Crystal & Space group & Case & Method & Remark & Result \\
\hline
Fe2Zn9Au & P4/mmm & - & ML-r2SCAN meta-GGA & - & plasma frequency 4.05 eV \\
Tl in W at 700 K & - & - & ML-r2SCAN meta-GGA & - & free energy of segregation to grain boundaries -1.87 eV \\
amorphous Sn74Sr26 oxide & - & - & ML-r²SCAN+rVV10 & a learned potential made the glass & Young's modulus 97 GPa \\
Be2YAgAsBr5 & P3m1 & - & ML-r²SCAN+rVV10 & - & shear modulus 11.4 GPa \\
SnMgBaAs$_{2}$ (100) & Cmc2$_{1}$, #36 & from the bulk band edges & ML-HSE06 hybrid DFT & - & ionization energy 4.03 eV \\
amorphous Si$_{21.8}$P$_{7.8}$Al$_{2.9}$O$_{67.5}$ & - & - & ML-r²SCAN+rVV10 & a learned potential made the glass & formation energy -2.81 eV/atom \\
Hf2N2Se & P63/mmc & - & ML-r2SCAN meta-GGA & - & electronic permittivity by r2SCAN 8.5 \\
AlLuP$_{2}$ & I$\bar{4}$2d, #122 & vacancy-mediated aluminum self-diffusion, ion charge: 3, path: the easiest & ML-r²SCAN on a learned potential's paths & - & migration barrier 1.16 eV \\
amorphous GeAsTe (atomic ratio Ge:As:Te = 32:14:54) & - & - & an ML model of a learned potential & - & density 5.23 g/cm³ \\
La$_{3}$CaTe$_{4}$ & R$\bar{3}$m, #166 & - & ML-r²SCAN+rVV10 & - & shear modulus 26.0 GPa \\
Ir(001) on top of Hf-terminated SrHfO$_{3}$(101) & - & - & ML-r²SCAN+rVV10 with HSE06 band edges & - & electron barrier 3.14 eV \\
Na5Li4Ag6As5O20 & P1 & - & ML-r2SCAN meta-GGA & without LO-TO splitting & top optical phonon 852 cm-1 \\
CuBr(100) (F$\bar{4}$3m)/PbZrO$_{3}$(001) (Pbam) heterostructure & - & - & ML-r²SCAN+rVV10 with HSE06 band edges & - & valence offset (film less substrate) 1.21 eV \\
ordered CaTe$_{0.25}$S$_{0.75}$ & Pmn2$_{1}$, #31 & tellurium-on-sulfur antisite (Te$_{\mathrm{S}}$), growth conditions most conducive to defect formation & ML-r²SCAN+rVV10 with HSE06 band edges & further charges may be stable & formation energy with Fermi level in mid gap 0.17 eV \\
Rb12Na2Al3In6Po & P63/m & - & ML-r²SCAN+rVV10 & - & energy of formation -0.25 eV/atom \\
gallium metaphosphate (010) & Cc, #9 & - & ML-r2SCAN meta-GGA & - & ionization energy 8.51 eV \\